Surrogate-model predictions for real and hypothetical materials

Q: What does ML-r2SCAN+rVV10 give for orthorhombic Bi₃Rh₃Sr₁₀ (Ibam, #72)?
A: The states at Fermi level with spin-orbit coupling is 0.36 per eV per atom.

Task: estimate the ML-r2SCAN+rVV10 result for monoclinic InRbS₂ (C2, #5) (at a temperature of 300 K).
Answer: four phonon percent of heat carrying phonons scattering 18